Learned estimates of DFT results for known or invented materials (not first-principles results)

compound	space group	case	functional	ionization potential (IP) [eV]
MgBr2	Fd-3m	(100) face	ML-r2SCAN meta-GGA	7.29